Machine-learning estimates, not calculations

surrogate r²SCAN+rVV10 predicts that TiRu(100) on a Ti₉Se₂(010) substrate has an interfacial work of separation of 3.93 J/m^2.
surrogate r²SCAN+rVV10 gives Zr(0001) on a trigonal GeO₂(101̄0) substrate (remark: this method failed a lab check: work of separation) an interfacial work of separation of 4.24 J/m^2.
surrogate r²SCAN+rVV10 gives PtCoO₂(011̄2) with a V(110) overlayer (remark: this method has passed no lab check, and failed one on pairs that react) an interfacial work of separation of 4.57 J/m^2.
surrogate r²SCAN+rVV10 predicts that Pm-3m RuAl(100) on Ibam SiS2(110) (remark: this method failed a lab check: work of separation) has an interfacial work of separation of 2.85 J/m^2.
surrogate r²SCAN+rVV10 predicts that AlPO₄(101̄2) with a La(001) overlayer (remark: this method failed a lab check: a work of adhesion's change between two substrates) has an interfacial work of separation of 1.27 J/m^2.
surrogate r²SCAN+rVV10 predicts that Im-3m W(100) on Pm-3m MgPd(110) has an interfacial work of separation of 3.36 J/m^2.
surrogate r²SCAN+rVV10 predicts that ScGe(010) on a Ba₂ZrS₄(001) substrate (remark: this method failed a lab check: work of separation) has an interfacial work of separation of 0.93 J/m^2.
surrogate r²SCAN+rVV10 predicts that Fm-3m Li3Sb(111) on Cmc21 Cs2Se3(110) has an interfacial work of separation of 0.56 J/m^2.